A fitted model's guesses for real and hypothetical materials (not simulated directly)

ML-r2SCAN run on LiVRuSi (lithium vanadium ruthenium silicide) [P4/nmm, #129] finished: unscreened plasma frequency = 2.07 eV
ML-r2SCAN run on Hf7Cu2Se2 [Imm2] finished: unscreened plasma frequency = 3.02 eV